A fitted model's guesses

amorphous Bi67Pb33 oxide was studied in ML-r2SCAN with HSE06's shift (remark: a learned potential made the glass; this method failed a lab check), where its predicted Tauc optical gap equals 2.8 eV.